Neural-network predictions (not first-principles results)

Eu4V3Ga2P2PbO24 (P-1)
functional: ML-r2SCAN+U shifted to the HSE06 gap
refractive index at 589 nm (along c): 2.13

Lu3Ag3TiS8 (R-3m)
functional: ML-r2SCAN shifted to the HSE06 gap
refractive index at 589 nm (along c): 3.06

trigonal BeCa16Sr7Se24 (P-3m1, no. 164)
functional: ML-r2SCAN shifted to the HSE06 gap with spin–orbit coupling
refractive index at 589 nm (along c): 2.33

rhombohedral BaTlTeI (R3m, no. 160)
functional: ML-r2SCAN+rVV10 shifted to the HSE06 gap
refractive index at 589 nm (along c): 2.55

rhombohedral AlZnAsSe (R3m, no. 160)
functional: ML-r2SCAN shifted to the HSE06 gap
refractive index at 589 nm (along c): 2.88

orthorhombic Ga5Sb3Se3 (Pmm2, no. 25)
functional: ML-r2SCAN shifted to the HSE06 gap
refractive index at 589 nm (along c): 3.68

orthorhombic TaY2O5 (P2_12_12_1, no. 19)
functional: ML-r2SCAN+U shifted to the HSE06 gap
refractive index at 589 nm (along c): 2.27

tetragonal Zn2TeS (I-42d, no. 122)
functional: ML-r2SCAN shifted to the HSE06 gap
refractive index at 589 nm (along c): 2.75

trigonal Sn2Cs2SbP (P3m1, no. 156)
functional: ML-r2SCAN+rVV10 shifted to the HSE06 gap
refractive index at 589 nm (along c): 3.12

CaLa2ZrO6 (R-3)
functional: ML-r2SCAN shifted to the HSE06 gap
refractive index at 589 nm (along c): 2.02

ZnAlBiTe (R3m)
functional: ML-r2SCAN+rVV10 shifted to the HSE06 gap
refractive index at 589 nm (along c): 3.78

tetragonal IrBe2Gd2O7 (P-42_1m, no. 113)
functional: ML-r2SCAN shifted to the HSE06 gap
refractive index at 589 nm (along c): 2.20

orthorhombic AlBa3O4Br (Pnma, no. 62)
functional: ML-r2SCAN+rVV10 shifted to the HSE06 gap
refractive index at 589 nm (along c): 1.88

tetragonal Mn3Ti4Y3K5Cl30 (I-4m2, no. 119)
functional: ML-r2SCAN+U+rVV10 shifted to the HSE06 gap
refractive index at 589 nm (along c): 1.81

monoclinic AcLaNa2Se4 (P2/m, no. 10)
functional: ML-r2SCAN+rVV10 shifted to the HSE06 gap
refractive index at 589 nm (along c): 2.43

SrCrO4 (I41/amd)
functional: ML-r2SCAN shifted to the HSE06 gap
refractive index at 589 nm (along c): 2.14

tetragonal silver thioaluminate (AgAlS2) (I-42d, no. 122)
functional: ML-r2SCAN shifted to the HSE06 gap
refractive index at 589 nm (along c): 2.35

trigonal Al2EuSi2S8 (P-3, no. 147)
functional: ML-r2SCAN shifted to the HSE06 gap
refractive index at 589 nm (along c): 2.09

tetragonal NaKS4 (I-42d, no. 122)
functional: ML-r2SCAN+rVV10 shifted to the HSE06 gap
refractive index at 589 nm (along c): 2.05

orthorhombic Ga4Te3 (Pnnm, no. 58)
functional: ML-r2SCAN shifted to the HSE06 gap
refractive index at 589 nm (along c): 4.81

rhombohedral Bi3Sr3Ba3Sb (R-3, no. 148)
functional: ML-r2SCAN+rVV10 shifted to the HSE06 gap
refractive index at 589 nm (along c): 3.96

SrFeI4 (I-4)
functional: ML-r2SCAN+U+rVV10 shifted to the HSE06 gap
refractive index at 589 nm (along c): 1.97

Ra2BiH (P4/nmm)
functional: ML-r2SCAN+rVV10 shifted to the HSE06 gap
refractive index at 589 nm (along c): 3.74

hexagonal La3CoC3N3 (P6_3/m, no. 176)
functional: ML-r2SCAN shifted to the HSE06 gap
refractive index at 589 nm (along c): 3.49

CdIn4HgTe4S4 (I-4)
functional: ML-r2SCAN+rVV10 shifted to the HSE06 gap
refractive index at 589 nm (along c): 3.14

monoclinic caesium tetrachloromercurate (Cs2HgCl4) (P2_1/m, no. 11)
functional: ML-r2SCAN+rVV10 shifted to the HSE06 gap
refractive index at 589 nm (along c): 1.75

rhombohedral rubidium uranyl trinitrate (RbUO2(NO3)3) (R-3c, no. 167)
functional: ML-r2SCAN shifted to the HSE06 gap
refractive index at 589 nm (along c): 1.64

rhombohedral ZrLa2SrO6 (R3, no. 146)
functional: ML-r2SCAN shifted to the HSE06 gap
refractive index at 589 nm (along c): 1.97

rhombohedral TaCu3TeSe3 (R3m, no. 160)
functional: ML-r2SCAN shifted to the HSE06 gap
refractive index at 589 nm (along c): 2.99

orthorhombic GeH2F4 (Fddd, no. 70)
functional: ML-r2SCAN shifted to the HSE06 gap with spin–orbit coupling
refractive index at 589 nm (along c): 1.54

Y2Be2SiO7 (P-421m)
functional: ML-r2SCAN shifted to the HSE06 gap
refractive index at 589 nm (along c): 1.81

BaSrBiBr (R3m)
functional: ML-r2SCAN shifted to the HSE06 gap with spin–orbit coupling
refractive index at 589 nm (along c): 3.06